Approximate values from a learned model for real and hypothetical materials (not calculations).

Task: estimate the ML-r²SCAN+rVV10 with HSE06 band edges result for Fm-3m SrS(100) on I-42d AgAlSe2(101), fit 3.
Answer: VBO (SrS − AgAlSe2) -0.35 eV

Task: estimate the ML-r²SCAN+rVV10 with HSE06 band edges result for a CaI2(0001)/cubic GaN(110) stack.
Answer: VBO (CaI2 − GaN) -0.64 eV

Task: estimate the ML-r²SCAN+rVV10 with HSE06 band edges result for I-42d MgGeAs2(110) on P212121 BaSiO3(001).
Answer: VBO (MgGeAs2 − BaSiO3) 3.30 eV

Q: What does ML-r²SCAN+rVV10 with HSE06 band edges give for Fm-3m BaTe(100) on P2/c ScNbO4(110)?
A: The VBO (BaTe − ScNbO4) is 3.36 eV.

Q: What does ML-r²SCAN+rVV10 with HSE06 band edges give for I-42d CuGaSe2(103) on Pnma YAlO3(100)?
A: The VBO (CuGaSe2 − YAlO3) is 3.48 eV.

Task: estimate the ML-r²SCAN+rVV10 with HSE06 band edges result for a CaH2(100)/NaTlO2(10-14) stack.
Answer: VBO (CaH2 − NaTlO2) 0.86 eV

Q: What does ML-r²SCAN+rVV10 with HSE06 band edges give for a CaO(100)/Cu2CdSnS4(001) stack?
A: The VBO (CaO − Cu2CdSnS4) is -1.24 eV.

Q: What does ML-r²SCAN+rVV10 with HSE06 band edges give for a Dy2O3(110)/MgAl2O4(111) stack (remark: 4f levels left out)?
A: The VBO (Dy2O3 − MgAl2O4) is 0.22 eV.

Q: What does ML-r²SCAN+rVV10 with HSE06 band edges give for a Sc2O3(100)/TlI(010) stack?
A: The VBO (Sc2O3 − TlI) is -2.07 eV.

Task: estimate the ML-r²SCAN+rVV10 with HSE06 band edges result for a Pb2ZrTiO6(110) [perovskite (100)]/Si(110) stack, fit 2.
Answer: VBO (Pb2ZrTiO6 − Si) -2.22 eV

Q: What does ML-r²SCAN+rVV10 with HSE06 band edges give for a Ca2Si(001)/Ag2SO4(011) stack, fit 2?
A: The VBO (Ca2Si − Ag2SO4) is 2.76 eV.

Q: What does ML-r²SCAN+rVV10 with HSE06 band edges give for P21/c As2S3(010) on P63mc AlN(11-20)?
A: The VBO (As2S3 − AlN) is 0.65 eV.